ML-HSE predicts that an Au dopant on an Al site (Au$_{Al}$) in Sr$_2$CuAlO$_3$S (P4/nmm, tetragonal) (remark: further charges may be stable) has a (1-/0) level relative to the valence band maximum of 0.53 eV. ML-HSE predicts that a Sb dopant on a Ge site (Sb$_{Ge}$) in Ag$_2$FeGeS$_4$ (Pmn2$_1$, orthorhombic) (remark: further charges may be stable) has a (1-/0) level relative to the valence band maximum of 1.27 eV. ML-DD-RSH-CAM gives a vacant Mg site (Va$_{Mg}$) in Nd$_2$MgNiO$_6$ (P2$_1$/c, monoclinic) (remark: further charges may be stable; 4f levels left out) a (1-/0) level relative to the valence band maximum of 1.52 eV. ML-HSE gives K on Ba's site in BaAs (P-62m) (remark: further charges may be stable) a (1-/0) level relative to the valence band maximum of 0.11 eV. ML-r2SCAN with HSE06 band edges predicts that a N dopant on a Se site (N$_{Se}$) in ZnRh$_2$Se$_4$ (Fd$\bar{3}$m, cubic) (remark: further charges may be stable) has a (1-/0) level relative to the valence band maximum of 0.55 eV. ML-r2SCAN with HSE06 band edges predicts that F on O's site in NaCaPO4 (P-42m) (remark: further charges may be stable) has a (1-/0) level relative to the valence band maximum of 4.57 eV. ML-HSE predicts that Ta on Si's site in KBaYSi2O7 (P21/c) (remark: further charges may be stable) has a (1-/0) level relative to the valence band maximum of 5.68 eV. ML-r2SCAN+rVV10 with HSE06 band edges predicts that an Al dopant on a Ge site (Al$_{Ge}$) in BaCu$_2$GeSe$_4$ (P3$_1$21, trigonal) (remark: further charges may be stable) has a (1-/0) level relative to the valence band maximum of 0.07 eV. ML-r2SCAN with HSE06 band edges predicts that a Pd dopant on a S site (Pd$_{S}$) in BaPr$_2$MnS$_5$ (I4/mcm, tetragonal) (remark: further charges may be stable; 4f levels left out) has a (1-/0) level relative to the valence band maximum of 1.44 eV. ML-r2SCAN with HSE06 band edges gives S on the Zn site (S$_{Zn}$) in BeZn$_2$S$_3$ (Imm2, orthorhombic) (remark: further charges may be stable) a (1-/0) level relative to the valence band maximum of 1.97 eV. ML-r2SCAN+rVV10 with HSE06 band edges predicts that an In dopant on a Sn site (In$_{Sn}$) in SnSe$_2$ (I$\bar{4}$2d, tetragonal) (remark: further charges may be stable) has a (1-/0) level relative to the valence band maximum of 0.35 eV. ML-r2SCAN with HSE06 band edges gives interstitial Al in InAl3N4 (P-3) (remark: further charges may be stable) a (1-/0) level relative to the valence band maximum of 3.63 eV.